# Machine-learning estimates for known or invented materials (not calculations)

Task: estimate the ML-DFT-r2SCAN result for SrPt2Al2 (I4/mmm).
Answer: ε2^inter(3 eV) 5.6

Task: estimate the ML-DFT-HSE06 result for a P atom occupying a Se lattice site in CuBSeS (Cc) (remark: further charges may be stable).
Answer: (0/−1) thermodynamic transition level below the conduction band edge 2.0 eV